compound & symmetry & method & birefringence Δn at 589 nm \\
\hline
Sr$_3$AgF$_7$ & Cmcm, No. 63 & ML-r²SCAN shifted to the HSE06 gap & 0.0099 \\
monoclinic GaAsS₄ & P2₁/c & ML-r²SCAN+rVV10 shifted to the HSE06 gap & 0.176 \\
Ba2IBrF2 & P4mm & ML-r²SCAN+rVV10 shifted to the HSE06 gap & 0.0245 \\
As$_{10}$H$_{10}$F$_2$O$_6$ & P$\bar{1}$, No. 2 & ML-r²SCAN+rVV10 shifted to the HSE06 gap & 0.247 \\
Br$_3$Cl & Cmc2$_1$, No. 36 & ML-r²SCAN+rVV10 shifted to the HSE06 gap & 1.27 \\
LiMg$_6$In$_2$AlTe$_9$ & P$\bar{1}$, No. 2 & an ML model of an independent-particle absorption spectrum (r²SCAN+rVV10, shifted to HSE06's gap) & 0.108 \\
La$_2$IBr$_5$ & Pm, No. 6 & ML-r²SCAN+rVV10 shifted to the HSE06 gap & 0.065 \\
Na$_2$LiBiCl$_6$ & R3, No. 146 & ML-r²SCAN shifted to the HSE06 gap+SOC & 0.0152 \\
BaCoClO$_6$ & P312, No. 149 & ML-r²SCAN shifted to the HSE06 gap & 0.150 \\
Cs$_2$NbI$_5$Cl & I4mm, No. 107 & ML-r²SCAN+rVV10 shifted to the HSE06 gap & 0.111 \\
Mg$_3$Cr$_3$O$_4$(BO$_3$)$_2$ & P1, No. 1 & ML-r²SCAN+U shifted to the HSE06 gap & 0.081 \\
Sr$_3$Ca$_3$InAs$_3$I$_5$ & C2, No. 5 & ML-r²SCAN+rVV10 shifted to the HSE06 gap & 0.29 \\
OH$_4$N$_2$S & Pmc2$_1$, No. 26 & ML-r²SCAN+rVV10 shifted to the HSE06 gap & 0.172 \\
Ba22Ti4Tl7Cl7O38 & P-1 & ML-r²SCAN shifted to the HSE06 gap & 0.043 \\
CsKNa$_4$Cu$_2$O$_4$ & P1, No. 1 & ML-r²SCAN shifted to the HSE06 gap & 0.062 \\
KPtO$_2$ & Cmcm, No. 63 & ML-r²SCAN shifted to the HSE06 gap & 1.49 \\
CaMg$_7$Mn$_8$Se$_{16}$ & P4/mmm, No. 123 & ML-r²SCAN+U shifted to the HSE06 gap & 0.0083 \\
Ag$_2$CrRhS$_4$ & C2/c, No. 15 & ML-r²SCAN+rVV10 shifted to the HSE06 gap & 0.40 \\
BaSr$_2$(PO$_4$)$_2$ & R$\bar{3}$m, No. 166 & ML-r²SCAN shifted to the HSE06 gap & 0.0076 \\
Ag$_4$SnGeTe$_4$As$_2$S$_4$ & I$\bar{4}$, No. 82 & ML-r²SCAN+rVV10 shifted to the HSE06 gap & 0.51 \\
KHgAu$_3$(CN)$_6$ & C2/c, No. 15 & ML-r²SCAN shifted to the HSE06 gap & 0.156 \\
C$_{28}$H$_{24}$NiN$_{18}$ & P$\bar{1}$, No. 2 & ML-r²SCAN+rVV10 shifted to the HSE06 gap & 0.33 \\
Ca$_3$AlAs$_3$ & Cmce, No. 64 & ML-r²SCAN+rVV10 shifted to the HSE06 gap & 0.148 \\
CsRbMgH$_4$ & P4$_1$2$_1$2, No. 92 & ML-r²SCAN shifted to the HSE06 gap & 0.0057 \\
Ca$_2$BiUS$_6$ & C2/m, No. 12 & ML-r²SCAN+rVV10 shifted to the HSE06 gap & 0.121 \\
BaZr$_2$Ti$_2$O$_9$ & C2/m, No. 12 & ML-r²SCAN shifted to the HSE06 gap & 0.061 \\
Mg$_4$OF$_6$ & P4$_2$/nmc, No. 137 & ML-r²SCAN shifted to the HSE06 gap & 0.0046 \\
Al4La6O15 & R3 & ML-r²SCAN shifted to the HSE06 gap & 0.0182 \\
C$_{10}$H$_{10}$Cl$_2$B$_2$Si & P$\bar{1}$, No. 2 & ML-r²SCAN+rVV10 shifted to the HSE06 gap & 0.242 \\
Ga$_2$Ag$_2$SeS$_3$ & P2$_1$/c, No. 14 & ML-r²SCAN shifted to the HSE06 gap & 0.085 \\
RbSnH$_3$ & I4/mmm, No. 139 & ML-r²SCAN shifted to the HSE06 gap & 0.31 \\
Ba$_2$NaCaCo$_3$F$_{16}$ & Pm, No. 6 & ML-r²SCAN+U shifted to the HSE06 gap & 0.029 \\